Predictions of a model fitted to DFT for real and hypothetical materials (not simulated directly).

compound & functional & remark & Schottky barrier Φn [eV] \\
\hline
tetragonal Nb5Ge3(211)/cubic CdF2(111) & ML-r2SCAN+rVV10 with HSE06 band edges & this method failed a lab check & 0.25 \\
hexagonal VP(10-10)/rock-salt MgO(100) & ML-r2SCAN+rVV10 with HSE06 band edges & this method failed a lab check & 4.89 \\